| formula | symmetry | case | method | remark | result |
|---|---|---|---|---|---|
| RaGd3Si2S8I3 | P21 | - | ML-HSE06 | - | predicted band-gap energy 3.4 eV |
| AgCd2AlSe4 | No. 121 | Cd vacancy defect, growth conditions most conducive to defect formation | ML-r2SCAN with HSE06 band edges | further charges may be stable | midgap formation energy 1.3 eV |
| BaZn2In | No. 160 | - | ML-r²SCAN | - | shear modulus G 20 GPa |
| junction between InGaAs (In fraction 0.1875) and ZnSTe (Te fraction 0.1875) grown on GaAs(001) | - | - | ML-HSE06+SOC | this method failed a lab check | conduction band offset Ec(ZnS0.8125Te0.1875) − Ec(In0.1875Ga0.8125As) 0.4 eV |
| Tb2MoC2 | No. 136 | - | ML-r2SCAN, quasi-harmonic to first order | - | r2SCAN-calculated average linear thermal expansivity at T = 300 K 6 10⁻⁶/K |
| Sc2Ag3BiSb3 | No. 83 | - | ML-r2SCAN+rVV10 | - | predicted band-gap energy 0.0 eV |
| Cd(0001) bonded to BaO-terminated BaSnO3(001) | - | - | ML-r2SCAN+rVV10 with HSE06 band edges | - | barrier height ΦBn -0.1 eV |
| interface between TiOs and SiGe(110) | - | - | ML-r²SCAN | - | interfacial energy 1.1 J/m^2 |
| Mg2NiMoO6 | R-3 | - | ML-r2SCAN+U | - | electronic dielectric constant 5.2 |
| TiAl(101) bonded to BaO(001) | - | - | ML-r2SCAN+rVV10 with HSE06 band edges | - | barrier height ΦBn 0.1 eV |
| CuGa4O7 | Cmcm | - | ML-r2SCAN+U | - | shear modulus G 58 GPa |
| crystalline OsHfC2 gate on a-ZrO2 | - | - | ML-r²SCAN | a learned potential made the glass | unrelaxed W_sep 2.2 J/m^2 |